Machine-learning estimates, not calculations

Formula	Space group	Case	Method	Result
ZrO2	P21/c	Cr migration by the interstitial mechanism, monoclinic, charge +1	ML-DFT-HSE06	migration barrier 2.62 eV
ZrSiO4	I41/amd	Be on Si's site next to Cd on Zr's site	ML-estimated DFT-HSE06	pairing energy (energy released on pairing) for Be_Si^{0} + Cd_Zr^{0} → (Be_Si–Cd_Zr)^{0} 1.1 eV